Source of all values: a machine-learned model estimating the named method's output, not calculations or measurements. Some random noise has been added.

For a system consisting of the 1NN complex of one Zn atom in place of a host W atom with the vanadium adatom in single-layer WSe2, the ML-predicted HSE06 neutral-state binding energy is 3.5 eV.
The ML-predicted HSE06 functional places the binding energy for neutral pair from neutral constituents (positive = bound) for the (Bi_O–Sb_O) defect complex in bixbyite indium oxide (Ia-3, cubic) at 0.2 eV.
When the Zr-Nb pair (ZrLa–NbLa) in rhombohedral AlLaO3 is treated with ML-predicted HSE06, the binding energy (positive if they attract) (between neutral defects) is about 0.5 eV.
For vanadium substituting for B neighboring a H interstitial defect in h-BN (P6_3/mmc), the pairing energy (> 0 is attractive) for neutral defects expected from ML-predicted HSE06 is 1.8 eV.
We consider the Ni–Sb complex (Ni$_\text{Ga}$–Sb$_\text{Ga}$) in zinc-blende GaP (F$\bar{4}$3m, cubic), for which the ML-predicted HSE06 binding energy (positive if they attract) (between neutral defects) is 1.1 eV.
Next is a vacancy of Al next to Mo on Al's site in rhombohedral LaAlO3 (R-3c), where ML-predicted HSE06 puts the binding energy Eb (neutral defects, positive if bound) at about 2.4 eV.
When a defect pair of a P-for-Ti substitution and the vanadium interstitial in anatase (titanium dioxide) is treated with ML-predicted HSE06, the pairing energy (neutral pair from neutral constituents, energy cost of separating the pair) is about 0.63 eV.
In the case of the Co–Ta complex (Co_i–Ta_Mo) in molybdenite (molybdenum disulphide) (P63/mmc, no. 194), the binding energy (energy released on pairing) for neutral pair from neutral constituents from ML-predicted HSE06 is about 1.13 eV.
The ML-predicted HSE06 functional places the binding energy of the complex for neutral defects (energy cost of separating the pair) for a pair made of a substitutional Sr impurity and interstitial vanadium in cubic diamond (C) at about 6.95 eV.
Modelling the sodium-strontium pair (Na_i–Sr_Ga) in GaP (gallium phosphide) with ML-predicted HSE06, one finds that the binding energy of the complex (neutral pair from neutral constituents, positive means attraction) is about 2.74 eV.
For a system consisting of a pair made of a fluorine atom occupying an oxygen lattice site and an aluminum atom occupying a copper lattice site (FO–AlCu) in cuprite red copper oxide, the ML-predicted HSE06 E_b for neutral defects (energy released on pairing) is 2.2 eV.
Within the ML-predicted HSE06 approximation, the binding energy of the complex (neutral pair from neutral constituents, energy cost of separating the pair) for a complex of a Pd interstitial defect and a vanadium interstitial defect in zinc-blende GaSb (F-43m) takes the value 0.9 eV.
This section concerns B substituting for Ti complexed with the Nb interstitial (B_Ti–Nb_i) in anatase titanium dioxide, whose binding energy (positive if they attract) (between neutral defects) in ML-predicted HSE06 is 4.79 eV.
